Output of a DFT surrogate for real and hypothetical materials (not first-principles results):

Calculations on LaHfNbO5 (P2/c) with ML-DFT (r2SCAN) yield an elastic constant (C12) of 122 GPa.
Calculations on PtMg2P3 (Pmm2) with ML-DFT (r2SCAN) yield an estimated band gap with spin-orbit coupling of 0.00 eV.